Surrogate-model predictions

Q: What does surrogate HSE06 give for a complex of a substitutional Sb impurity at the Si site and a substitutional vanadium impurity at the Si site in zinc-blende Si0.5Ge0.5 (an ordered alloy)?
A: The binding energy (positive if they attract) (between neutral defects) is 0.83 eV.

Task: estimate the surrogate HSE06 result for the F_O-Cr_i pair in polar orthorhombic HfO2.
Answer: binding energy associated with F_O(-1) + Cr_i(-2) → F_O–Cr_i(-3) 0.85 eV

Q: What does estimated HSE06 give for an interstitial H atom paired with the Ni interstitial at nearest-neighbour distance in 3C-SiC (remark: shallow levels aren't counted)?
A: The transition level above valence band (+1/-1) is 1.86 eV.

Task: estimate the surrogate HSE06 result for the Cu_Ga-Fe_i complex in zinc-blende GaAs.
Answer: neutral binding energy 1.38 eV

Task: estimate the ML-predicted HSE06 result for the nearest-neighbour pair of a single As atom replacing O and the N_O substitutional defect in hexagonal La2O3.
Answer: binding energy for E_F pinned at mid-gap 1.03 eV

Q: What does ML-estimated HSE06 give for Ta occupying one B site paired with Mo occupying one B site at nearest-neighbour distance in BN (F-43m) (remark: shallow levels aren't counted)?
A: The transition level above valence band (-1/-2) is 5.62 eV.

Q: What does estimated HSE06 give for substitutional W on the Cu site with C on the Cu sublattice as its nearest neighbour in cuprite Cu2O (remark: shallow levels aren't counted)?
A: The +1/0 thermodynamic level (from VBM) is 0.98 eV.

Task: estimate the ML-estimated HSE result for a Mn interstitial paired with a vanadium interstitial in diamond cubic elemental silicon (Fd-3m) (remark: shallow levels aren't counted).
Answer: (2+/+) defect level above the top of the valence band 0.49 eV

Task: estimate the ML-predicted HSE06 result for the +1 state of Pd in interstitial configuration in β-Ga2O3.
Answer: activation energy for migration 0.26 eV

Q: What does ML-predicted HSE06 give for a single Ga atom replacing Zr and Cl at an interstitial site on neighbouring sites in monoclinic ZrO2?
A: The binding energy with the Fermi level at the host's own trapped hole's level is 1.32 eV.

Q: What does ML-estimated r2SCAN give for interstitial Sn diffusion in ZnTe (F-43m) (zinc-blende, charge +1)?
A: The activation energy for migration is 0.91 eV.

Q: What does surrogate DFT-HSE06 give for a Be interstitial neighboring a vanadium interstitial in C-type yttrium(III) oxide?
A: The binding energy E$_b$ for Be$_{i}$[0] + vanadium$_{i}$[-] ⇌ (Be$_{i}$-vanadium$_{i}$)[-] (positive = bound) is 0.69 eV.

Task: estimate the ML-predicted HSE06 result for interstitial C next to interstitial O in β-Si3N4.
Answer: binding energy (positive if they attract) (C_i(+1) + O_i(0) → C_i–O_i(+1)) 2.21 eV

Task: estimate the ML-HSE06 result for the Nb_Hf-P_Si pair in hafnon, HfSiO4.
Answer: binding energy of the -4 complex 0.06 eV

Q: What does ML-HSE06 give for a single Si atom replacing Al paired with one P atom in place of a host Al atom at nearest-neighbour distance in rhombohedral LaAlO3 (remark: shallow levels aren't counted)?
A: The +3/+1 level, VBM-referenced is 4.29 eV.

Q: What does estimated HSE06 give for one Lu atom in place of a host Si atom directly beside the F_i defect in α-quartz SiO2?
A: The binding energy of the neutral pair is 1.63 eV.

Task: estimate the ML-HSE06 result for Zn on Al's site next to interstitial Mn in wurtzite AlN.
Answer: binding energy (attraction positive) for Zn_Al(-1) + Mn_i(0) → Zn_Al–Mn_i(-1) 0.36 eV

Task: estimate the ML-HSE06 result for interstitial F beside Y replacing a Zr atom in zircon-type ZrSiO4.
Answer: binding energy at E_F = mid-gap -0.05 eV

Task: estimate the ML-predicted r2SCAN result for N migration by the interstitial mechanism in SnO (P4/nmm) (tetragonal, charge -3).
Answer: rate-limiting migration barrier 1.23 eV

Q: What does ML-estimated r2SCAN give for the interstitial Pt atom [0] in anatase TiO2?
A: The migration barrier is 1.28 eV.

Task: estimate the ML-predicted HSE06 result for Ga on P's site next to Ni on In's site in zinc-blende InP.
Answer: fixed-charge binding energy for Ga_P(+1) + Ni_In(-1) → Ga_P–Ni_In(0) 1.09 eV

Q: What does ML-HSE06 give for a Si_Sn substitution beside Na on the Sn site in rutile SnO2 (remark: shallow levels aren't counted)?
A: The E(-2/-3) − E_VBM is 1.98 eV.

Q: What does ML-HSE06 give for the Br-on-O substitution in the first coordination shell of Se on the O sublattice in Hf0.5Zr0.5O2 in hafnia's polar orthorhombic form, with Hf and Zr in alternate (001) planes?
A: The binding energy at E_F = the host's own trapped hole's level is -1.55 eV.

Task: estimate the estimated HSE06 result for C on O's site next to interstitial Na in α-Al2O3.
Answer: energy released by the reaction C_O(+3) + Na_i(+1) → C_O–Na_i(+4) -0.78 eV